Estimates for ideal, clean interfaces

| Crystal | Theory | Remark | Work of separation per unit area [J/m^2] |
|---|---|---|---|
| cubic YZn(110) on a fcc Ac(111) substrate | ML-predicted r2SCAN+rVV10 | - | 1.7 |
| fcc Ag(110) on a rutile RuO2(100) substrate | ML-predicted r2SCAN+rVV10 | - | 1.3 |
| Fm-3m HfC(100) on P63/mmc Pr(0001) | ML-predicted r2SCAN+rVV10 | - | 2.2 |
| rhombohedral Ti5Al2C3(0001) on a tetragonal Hf5Te4(100) substrate | ML-predicted r2SCAN+rVV10 | - | 1.8 |
| Fm-3m TiC(100) on Cmcm HfSi2(010) | ML-predicted r2SCAN+rVV10 | - | 2.6 |
| orthorhombic NiSi(011) on an orthorhombic Ni3B(001) substrate | ML-predicted r2SCAN+rVV10 | - | 4.9 |
| tetragonal MnAl(001) on a cubic LuS(100) substrate | ML-predicted r2SCAN+rVV10 | - | 2 |
| cubic Fe(110) on an α-Pt2Si(101) substrate | ML-predicted r2SCAN+rVV10 | - | 3.5 |
| WC-type MoP(10-10) on a tetragonal NbP(001) substrate | ML-predicted r2SCAN+rVV10 | - | 5.2 |
| half-Heusler VFeSb(100) on a tetragonal ThOS(001) substrate | ML-predicted r2SCAN+rVV10 | - | 2.2 |
| cubic Mg2Sn(110) on a tetragonal InGaAs2(100) [zincblende (110)] substrate | ML-predicted r2SCAN+rVV10 | - | 0.9 |
| hexagonal Ti(10-11) on a tetragonal Sr3Ti2O7(001) substrate | ML-predicted r2SCAN+rVV10 | this method failed a lab check: work of separation | 2.1 |